According to ML-r2SCAN+rVV10, RbYCaTeSe2 (Cmcm) (remark: without LO-TO splitting) has a highest phonon wavenumber at q = 0 (without LO–TO splitting) of 229 1/cm.

According to ML-r2SCAN+U, Mg8Bi2O11 (P21) (remark: without LO-TO splitting) has a highest phonon wavenumber at q = 0 (without LO–TO splitting) of 668 1/cm.

According to ML-r2SCAN+rVV10, Zn2MgGe2Sb2P4 (P21/c) (remark: without LO-TO splitting) has a highest phonon wavenumber at q = 0 (without LO–TO splitting) of 388 1/cm.

At the ML-r2SCAN level, Zn2YInAs2O2 (P4mm) (remark: without LO-TO splitting) shows a highest phonon wavenumber at q = 0 (without LO–TO splitting) of 487 1/cm.

According to ML-r2SCAN, W2TaNaSi6N12 (P-1) (remark: without LO-TO splitting) has a highest phonon wavenumber at q = 0 (without LO–TO splitting) of 1015 1/cm.

At the ML-r2SCAN level, Ga2Se5 (I4/m) (remark: without LO-TO splitting) shows a highest phonon wavenumber at q = 0 (without LO–TO splitting) of 289 1/cm.

At the ML-r2SCAN level, CuTmPS4 (I-4) (remark: without LO-TO splitting) shows a highest phonon wavenumber at q = 0 (without LO–TO splitting) of 511 1/cm.

According to ML-r2SCAN, PdY2BaO5 (Cmmm) (remark: without LO-TO splitting) has a highest phonon wavenumber at q = 0 (without LO–TO splitting) of 700 1/cm.

At the ML-r2SCAN level, ZrAcO2P (Pnma) (remark: without LO-TO splitting) shows a highest phonon wavenumber at q = 0 (without LO–TO splitting) of 624 1/cm.

At the ML-r2SCAN level, TaSb3O10 (P1) (remark: without LO-TO splitting) shows a highest phonon wavenumber at q = 0 (without LO–TO splitting) of 919 1/cm.

According to ML-r2SCANh, NaNb3O6(SeO3)2 (R32) (remark: without LO-TO splitting) has a highest phonon wavenumber at q = 0 (without LO–TO splitting) of 962 1/cm.

At the ML-r2SCAN level, KGaF2 (Cmcm) (remark: without LO-TO splitting) shows a highest phonon wavenumber at q = 0 (without LO–TO splitting) of 456 1/cm.

According to ML-r2SCAN+rVV10, NaAuSe2 (P21/c) (remark: without LO-TO splitting) has a highest phonon wavenumber at q = 0 (without LO–TO splitting) of 227 1/cm.

At the ML-r2SCAN+rVV10 level, Ta2Se5 (I4/m) (remark: without LO-TO splitting) shows a highest phonon wavenumber at q = 0 (without LO–TO splitting) of 269 1/cm.

At the ML-r2SCAN level, AlSc2YS6 (R3) (remark: without LO-TO splitting) shows a highest phonon wavenumber at q = 0 (without LO–TO splitting) of 370 1/cm.

At the ML-r2SCAN+rVV10 level, Ag2CaKTe4 (I4mm) (remark: without LO-TO splitting) shows a highest phonon wavenumber at q = 0 (without LO–TO splitting) of 184 1/cm.

At the ML-r2SCAN level, D019 SnNi3 (remark: without LO-TO splitting) shows a highest phonon wavenumber at q = 0 (without LO–TO splitting) of 263 1/cm.

According to ML-r2SCAN, CaP7 (P21/c) (remark: without LO-TO splitting) has a highest phonon wavenumber at q = 0 (without LO–TO splitting) of 485 1/cm.

According to ML-r2SCAN+U, BiMnO5V (I-4m2) (remark: without LO-TO splitting) has a highest phonon wavenumber at q = 0 (without LO–TO splitting) of 881 1/cm.

According to ML-r2SCAN, K3TmV2O8 (P-3m1) (remark: without LO-TO splitting) has a highest phonon wavenumber at q = 0 (without LO–TO splitting) of 970 1/cm.

According to ML-r2SCAN+U, FeCuPr2O6 (P21/c) (remark: without LO-TO splitting) has a highest phonon wavenumber at q = 0 (without LO–TO splitting) of 582 1/cm.

According to ML-r2SCANh, SnBa2F8 (P-1) (remark: without LO-TO splitting) has a highest phonon wavenumber at q = 0 (without LO–TO splitting) of 580 1/cm.

At the ML-r2SCAN+U level, FeBa2O4 (Pnma) (remark: without LO-TO splitting) shows a highest phonon wavenumber at q = 0 (without LO–TO splitting) of 752 1/cm.

According to ML-r2SCAN+rVV10, SiSnTeSeS2 (P4/mmm) (remark: without LO-TO splitting) has a highest phonon wavenumber at q = 0 (without LO–TO splitting) of 547 1/cm.